Within ML-hybrid DFT (HSE06), the (21-31) facet of ordered W0.5Mo0.5Te2 (#187) (from the bulk band edges) is found to have an ionization potential (IP) of 5.02 eV.
The (1-11) facet of Ga2ZrCeO7 (#2) (from the bulk band edges) was studied in ML-hybrid DFT (HSE06), where its ionization potential (IP) equals 8.01 eV.
Within ML-hybrid DFT (HSE06), the (102) facet of ordered GaAs0.5P0.5 (#122) (from the bulk band edges) is found to have an ionization potential (IP) of 5.47 eV.
Within ML-DFT (r2SCAN), the (100) facet of HfY2O5 (#63) (from the bulk band edges) is found to have an ionization potential (IP) of 5.67 eV.
The (101) facet of Sr2SiSe2S2 (#11) (from the bulk band edges) was studied in ML-r²SCAN+rVV10, where its ionization potential (IP) equals 4.97 eV.
Within ML-hybrid DFT (HSE06), the (10-1) facet of In8H11NO7 (#2) (from the bulk band edges) is found to have an ionization potential (IP) of 4.87 eV.
The (101) facet of SiS2 (#122) (from the bulk band edges) was studied in ML-DFT (r2SCAN), where its ionization potential (IP) equals 7.61 eV.
Within ML-hybrid DFT (HSE06), the (001) facet of Ba4NiC4N8F2 (#14) (from the bulk band edges) is found to have an ionization potential (IP) of 4.87 eV.
The (11-21) surface of Li2O2 (P-62m) (from the bulk band edges) was studied in ML-DFT (r2SCAN), where its ionization potential (IP) equals 4.78 eV.
The (10-1) facet of ZnSb4O9 (#13) (from the bulk band edges) was studied in ML-hybrid DFT (HSE06), where its ionization potential (IP) equals 7.13 eV.
The (010) surface of LiNi6BiB4O14 (P-1) (from the bulk band edges) was studied in ML-r²SCAN+U, where its ionization potential (IP) equals 5.69 eV.
The (130) facet of MnZnBaSe3 (#63) (from the bulk band edges) was studied in ML-hybrid DFT (HSE06), where its ionization potential (IP) equals 4.75 eV.
The (001) surface of Na2PbSe2 (P-1) (from the bulk band edges) was studied in ML-hybrid DFT (HSE06), where its ionization potential (IP) equals 4.60 eV.
The (11-1) facet of CH4Co2O7P2 (#15) (from the bulk band edges) was studied in ML-hybrid DFT (HSE06), where its ionization potential (IP) equals 6.98 eV.
Within ML-DFT (r2SCAN), the (11-20) facet of Ga3AsO6 (#160) (from the bulk band edges) is found to have an ionization potential (IP) of 7.17 eV.
Within ML-DFT (r2SCAN), the (100) facet of RuY2O6 (#61) (from the bulk band edges) is found to have an ionization potential (IP) of 5.79 eV.
The (1-11) surface of Rb3Ac2LaZn2Te7Se (P-1) (from the bulk band edges) was studied in ML-r²SCAN+rVV10, where its ionization potential (IP) equals 4.86 eV.
The (110) facet of V2CoO6 (#60) (from the bulk band edges) was studied in ML-r²SCAN+U, where its ionization potential (IP) equals 7.92 eV.
The (100) facet of BaGeO3 (#221) (from the bulk band edges) was studied in ML-hybrid DFT (HSE06), where its ionization potential (IP) equals 5.86 eV.
The (101) facet of C22H14N2 (#2) (from the bulk band edges) was studied in ML-DFT (r2SCAN), where its ionization potential (IP) equals 5.53 eV.
The (01-1) facet of C12H8CuIN2 (#2) (from the bulk band edges) was studied in ML-hybrid DFT (HSE06), where its ionization potential (IP) equals 5.11 eV.
The (100) facet of RuGaSbO6 (#102) (from the bulk band edges) was studied in ML-DFT (r2SCAN), where its ionization potential (IP) equals 6.95 eV.
Within ML-r²SCAN+rVV10, the (110) facet of Zn4CdTe4S (#44) (from the bulk band edges) is found to have an ionization potential (IP) of 5.47 eV.
Within ML-hybrid DFT (HSE06), the (001) facet of ScFeCaO4 (#129) (from the bulk band edges) is found to have an ionization potential (IP) of 5.47 eV.